Estimated by a model fitted to DFT

Within ML-estimated r²SCAN+rVV10, the Cu₂MgSiS₄(010) [Pmn2₁]/ZnO(10-10) [P6₃mc] interface is found to have a separation work of 0.64 J/m2.
the Ti₅Te₄(100) [I4/m]/Co(100) [Fm-3m] interface was studied in ML-estimated r²SCAN+rVV10, where its separation work equals 2.02 J/m2.
Within ML-estimated r²SCAN+rVV10, the Sc₂Se₃(001) [Fddd]/KPrO₂(10-14) [R-3m] interface is found to have a separation work of 0.74 J/m2.
Within ML-estimated r²SCAN+rVV10, In(101) on WSi2(110) (molybdenum disilicide structure) (remark: this method has passed no lab check, and failed one on pairs that react) is found to have an ideal work of separation (W_sep) of 1.79 J/m2.
the Ta₅B₆(010) [Cmmm]/LiCl(100) [Fm-3m] interface was studied in ML-estimated r²SCAN+rVV10 (remark: this method failed a lab check: work of separation), where its separation work equals 0.32 J/m2.
Within ML-estimated r²SCAN+rVV10, the YAg(110) [Pm-3m]/Ni₃S₂(01-12) [R32] interface is found to have a separation work of 3.15 J/m2.
Within ML-estimated r²SCAN+rVV10, the Nb₃Te(110) [Pm-3n]/Ti₂AlC(0001) [P6₃/mmc] interface is found to have a separation work of 3.91 J/m2.
Within ML-estimated r²SCAN+rVV10, the Sc₃InN(110) [Pm-3m]/InAs(110) [F-43m] interface (remark: this method failed a lab check: work of separation) is found to have a separation work of 2.2 J/m2.